Estimated by a model fitted to DFT

Calculations on the Sc–O complex (Sc(Ga)–Oᵢ) in monoclinic gallium oxide with ML-DFT-HSE06 yield a binding energy of the complex (energy cost of separating the pair) for Fermi level at the host's own trapped hole's level of 0.61 eV.

With ML-predicted DFT-r2SCAN, we obtain for diffusion of C-site Ca via C vacancies in 3C-silicon carbide (space group F-43m) (q = +2) a migration barrier of 5.28 eV.

Calculations on H migration by the interstitial mechanism in GeO2 (space group P42/mnm) (rutile, charge -1) with ML-DFT-r2SCAN yield a migration barrier of 0.8 eV.

Calculations on Mg on Si's site next to interstitial Cl in diamond cubic Si (space group Fd-3m) with ML-estimated DFT-HSE06 yield a binding energy of the complex (energy cost of separating the pair) for neutral pair from neutral constituents of 2.26 eV.

Calculations on the Mg–Ni complex (Mg(Ga)–Niᵢ) in zincblende gallium arsenide with ML-estimated DFT-HSE06 yield a binding energy of the complex (energy cost of separating the pair) for (Mg(Ga)–Niᵢ)× formed from Mg(Ga)′ + Niᵢ• of 0.52 eV.

Calculations on the Hf–Se complex (Hf(Mo)–Se(S)) in molybdenite (molybdenum disulfide) (space group P6₃/mmc) with ML-estimated DFT-HSE06 yield a binding energy of the complex (energy cost of separating the pair) for (Hf(Mo)–Se(S))′ formed from Hf(Mo)′ + Se(S)× of 0.04 eV.

With estimated DFT-HSE06, we obtain for the Si–Ta complex (Si(Al)–Ta(Al)) in wurtzite aluminum nitride (space group P6₃mc) a binding energy of the complex (energy cost of separating the pair) for (Si(Al)–Ta(Al))••• formed from Si(Al)• + Ta(Al)•• of -1.03 eV.

With ML-estimated DFT-r2SCAN, we obtain for Ga migration by the interstitial mechanism in AlAs (space group F-43m) (zinc-blende, charge +3) a migration barrier of 1.24 eV.

With estimated DFT-HSE06, we obtain for C on B's site next to P on B's site in cubic BAs (space group F-43m) a binding energy of the complex (energy cost of separating the pair) for (C(B)–P(B))•• formed from C(B)• + P(B)• of -0.17 eV.

Calculations on Ga migration by the interstitial mechanism in Cu2O (space group Pn-3m) (cuprite, charge +3) with estimated DFT-HSE06 yield a migration barrier of 0.62 eV.

With estimated DFT-HSE06, we obtain for a vacancy of C next to interstitial N in C (space group Fd-3m) a binding energy of the complex (energy cost of separating the pair) for neutral pair from neutral constituents of 6.55 eV.

With surrogate DFT-HSE06, we obtain for the Sn–Be complex (Sn(Si)–Beᵢ) in β-silicon nitride a binding energy of the complex (energy cost of separating the pair) for (Sn(Si)–Beᵢ)•• formed from Sn(Si)× + Beᵢ•• of 0.2 eV.

Calculations on the B–O complex (B(In)–Oᵢ) in zincblende indium phosphide (space group F-43m) with ML-DFT-HSE06 yield a binding energy of the complex (energy cost of separating the pair) for neutral pair from neutral constituents of 0.45 eV.

Calculations on the Be–Be complex (Be(Mg)–Be(Mg)) in rocksalt magnesium oxide with ML-DFT-HSE06 yield a binding energy of the complex (energy cost of separating the pair) for (Be(Mg)–Be(Mg))× formed from Be(Mg)× + Be(Mg)× of 0.38 eV.

With ML-predicted DFT-HSE06, we obtain for Cl on O's site next to Te on O's site in wurtzite ZnO (space group P63mc) a binding energy of the complex (energy cost of separating the pair) for neutral pair from neutral constituents of 0.01 eV.

Calculations on the I–Cl complex (I(O)–Clᵢ) in bixbyite indium oxide (space group Ia-3) with surrogate DFT-HSE06 yield a binding energy of the complex (energy cost of separating the pair) for neutral pair from neutral constituents of -0.27 eV.